Estimates, from a fitted model

The room-temperature ML-estimated melting point T_m of Ni₃Se₂Al₂ comes to 1800 K. The room-temperature ML-estimated melting point T_m of Tl6Cr6TeAs2O28 comes to 1100 K. The room-temperature ML-estimated melting point T_m of RbCaI₃ comes to 950 K. The room-temperature ML-estimated melting point T_m of tungsten(II) chloride comes to 870 K.